Surrogate-model predictions for materials that may not exist (not simulated directly):

ML-r2SCAN with HSE06's shift run on a-Hf₀.₄₃Ba₀.₂₈Si₀.₂₁Zr₀.₀₈O₁.₂₀₉N₀.₃₄₁ (remark: a learned potential made the glass; this method failed a lab check) finished: predicted Eg (Tauc) = 4.01 eV
ML-r2SCAN with HSE06's shift run on amorphous Hf66B34 oxide (remark: a learned potential made the glass; this method failed a lab check) finished: predicted Eg (Tauc) = 5.73 eV